# A fitted model's guesses for real and hypothetical materials (not calculations)

At the ML-r2SCAN level, Cd₄Be₃Ge₃O₁₂S (space group #218) (at 300 K) shows a phonon thermal conductivity of the isotopically pure crystal of 7 W/(m K).